Surrogate-model predictions

formula	space group	case	method	migration barrier [eV]
diamond-cubic C	Fd-3m, #227	Sb interstitial migration, +1 charge state	ML-predicted HSE06	5.9
4H-SiC	P63mc, #186	Cr–vacancy pair moving on the Si sublattice, neutral	surrogate r2SCAN	5.22
C54 TiSi2	Fddd, #70	O–vacancy pair moving on the Si sublattice	estimated r2SCAN	1.05
orthorhombic YF3	Pnma, #62	Be interstitial migration, +2 charge state	ML-HSE06	0.86
GaSb	-	Ni–vacancy pair moving on the Ga sublattice, neutral	ML-estimated r2SCAN	1.44
bulk 2H-MoS2	P63/mmc, #194	Cl interstitial migration, +1 charge state	ML-predicted r2SCAN	0.75
rhombohedral LiTaO3	R3c, #161	Te–vacancy pair moving on the O sublattice, +2 charge state	surrogate r2SCAN	2.62
corundum Al2O3	R-3c, #167	Sc interstitial migration, +3 charge state	ML-predicted HSE06	3.55
ZrSiO4	I41/amd	Sn migration by the interstitial mechanism, zircon-type, charge +4	surrogate r2SCAN	1.21
tetragonal ZrO2	P42/nmc, #137	As interstitial migration, -1 charge state	ML-estimated HSE06	0.99
InP	F-43m	Ru migration by the interstitial mechanism, zinc-blende, charge 0	ML-predicted r2SCAN	0.93
AlAs	-	Ga interstitial migration, +1 charge state	ML-estimated HSE06	1.24
GaP	-	C–vacancy pair moving on the P sublattice, +2 charge state	ML-predicted r2SCAN	2.41
bixbyite Y2O3	Ia-3, #206	W interstitial migration, +4 charge state	estimated r2SCAN	2.23
rocksalt TaC	Fm-3m, #225	Mo–vacancy pair moving on the Ta sublattice	estimated r2SCAN	5.02
Si	-	Li–vacancy pair moving on the Si sublattice, +1 charge state	ML-estimated HSE06	1.52
zincblende ZnS	F-43m, #216	Si–vacancy pair moving on the Zn sublattice, neutral	ML-r2SCAN	1.94
Ge	-	Cl interstitial migration, -1 charge state	ML-r2SCAN	1.11
α-quartz SiO2	P3221, #154	As–vacancy pair moving on the O sublattice, -1 charge state	ML-r2SCAN	4.62
InGaAs2	P-4m2	Se migration by the interstitial mechanism, ordered zinc-blende, charge +2	ML-estimated r2SCAN	0.93
MgO	Fm-3m	Ti migration by the vacancy mechanism, rock-salt, on Mg's site, paired with a vacancy of Mg, charge -2	ML-r2SCAN	2.44
hexagonal La2O3	P-3m1, #164	C interstitial migration, neutral	ML-estimated r2SCAN	1.64
anatase TiO2	I41/amd, #141	Bi interstitial migration, +5 charge state	estimated r2SCAN	2.08
CdTe	F-43m	Pd migration by the interstitial mechanism, zinc-blende, charge 0	ML-estimated r2SCAN	0.46